{"formula": "a-Al₂O₃ with an AuMg metal gate", "xc": "ML-r2SCAN", "remark": "a learned potential made the glass; this method failed a lab check", "EWF [eV]": 3.6}
{"formula": "monoclinic Hf₃O₃N₂", "sg": "Cm, No. 8", "case": "point defect v_O", "xc": "ML-HSE06", "remark": "further charges may be stable", "charge-state transition level (+/0) referenced to the VBM [eV]": 2.9}